Calculated results with some random noise added

formula & space group & case & functional & remark & result \\
\hline
zircon-type ZrSiO$_{4}$ & - & H-H pair (H$_{i}$–H$_{i}$) & approximate HSE06 hybrid DFT & - & binding energy of the complex for H$_{i}^{-1}$ + H$_{i}^{+1}$ ⇌ (H$_{i}$–H$_{i}$)$^{0}$ (positive = bound) 1.67 eV \\
HfZrO$_{4}$ & Pc & La-Si pair (La$_{Zr}$–Si$_{Hf}$), alloy with ordered site occupancy & approximate HSE06 hybrid DFT & - & binding energy of the complex for neutral pair from neutral constituents (positive = bound) 0.67 eV \\
β-Ga$_{2}$O$_{3}$ & C2/m & C-Ga pair (C$_{O}$–Ga$_{i}$) & approximate HSE06 hybrid DFT & - & binding energy of the complex for C$_{O}^{0}$ + Ga$_{i}^{+3}$ ⇌ (C$_{O}$–Ga$_{i}$)$^{+3}$ (positive = bound) 0.1 eV \\
baddeleyite-type HfO$_{2}$ & - & Ba-Ti pair (Ba$_{Hf}$–Ti$_{Hf}$) & approximate HSE06 hybrid DFT & - & binding energy of the complex for Ba$_{Hf}^{-2}$ + Ti$_{Hf}^{0}$ ⇌ (Ba$_{Hf}$–Ti$_{Hf}$)$^{-2}$ (positive = bound) 0.98 eV \\
Ir & Fm$\bar{3}$m & O interstitial migration, fcc & approximate r2SCAN meta-GGA & - & 3D migration energy barrier E$_{m}$ 2.55 eV \\
Si2N2O & Cmc21 & B on Si's site next to F on O's site & approximate HSE06 hybrid DFT & B_Si–F_O(-2) is lower with its parts further apart; the host may rearrange around B_Si–F_O(-2) & (0/-2) transition level above the valence band 6.05 eV \\
monoclinic ZrO$_{2}$ & - & La-La pair (La$_{Zr}$–La$_{Zr}$) & approximate HSE06 hybrid DFT & the host may rearrange around La_Zr–La_Zr(+2); the host may rearrange around La_Zr–La_Zr(0) & (+2/0) transition level above the valence band 0.28 eV \\
diamond cubic Si & Fd-3m & As on Si's site next to Zn on Si's site & approximate HSE06 hybrid DFT & - & binding energy of the complex for As$_{Si}^{+1}$ + Zn$_{Si}^{-1}$ ⇌ (As$_{Si}$–Zn$_{Si}$)$^{0}$ (positive = bound) 0.92 eV \\
diamond-cubic Ge & Fd-3m & Sn on Ge's site next to interstitial Li & approximate HSE06 hybrid DFT & - & binding energy of the complex for Sn$_{Ge}^{0}$ + Li$_{i}^{+1}$ ⇌ (Sn$_{Ge}$–Li$_{i}$)$^{+1}$ (positive = bound) 0.12 eV \\
wurtzite GaN & P63mc & Be on Ga's site next to Sc on Ga's site & approximate HSE06 hybrid DFT & - & (0/-1) acceptor level below the conduction band 2.79 eV \\
sapphire (Al$_{2}$O$_{3}$) & - & Ca-Ti pair (Ca$_{Al}$–Ti$_{Al}$) & approximate HSE06 hybrid DFT & - & binding energy of the complex for neutral pair from neutral constituents (positive = bound) 3.4 eV \\
bixbyite Y$_{2}$O$_{3}$ & - & Ca-N pair (Ca$_{Y}$–N$_{O}$) & approximate HSE06 hybrid DFT & the host may rearrange around Ca_Y–N_O(+5); Ca_Y–N_O(+5) may not be converged; the host may rearrange around Ca_Y(+1) & binding energy of the complex for Fermi level at the host's own trapped hole's level (positive = bound) 1.08 eV \\